Estimates, from a fitted model

Columns: ML-estimated volume per atom V₀ [Å^3]; ML-estimated highest phonon frequency [cm⁻¹]; ML-estimated modulus of elasticity [GPa]; ML-estimated total thermal conductivity [W/(cm K)]; ML-estimated Debye temperature θ_D [K]
BaLi₂H₄S₂O₁₀ [P2₁/c] | 10.95 2500 47 0.0102 365
HfO₆Sb₂Zn | 14.94 760 80 0.0185 290
ZrNiB₄ | 8.98 880 390 0.288 754
H₂CoI₄ | 28.4 1300 19 0.0128 130
Tl₄AuC₆SeN₂F₃ | 19.46 1900 23 0.0078 149
NaVC₂O₆ | 10.41 1500 90 0.0471 502
Nb₃SrS₆ | 20.4 420 110 0.0287 339
Fe2SO2 | 12.97 670 100 0.0476 384